## PtTe₂ monolayer/CoSi₂ (110) interface
ML-r²SCAN+rVV10 with HSE06 band edges results
remark: this method failed a lab check
electron barrier: 0.89 eV